| Compound | Symmetry | Functional | Result |
|---|---|---|---|
| rhombohedral BaTiO3(11-20)/monoclinic MgMoO4(010) interface | - | ML-r2SCAN+rVV10 with HSE06 band edges | valence offset (film less substrate) 0.7 eV |
| YBi5B10O24 | P-1 | ML-HSE06+D3 | estimated band gap 5.0 eV |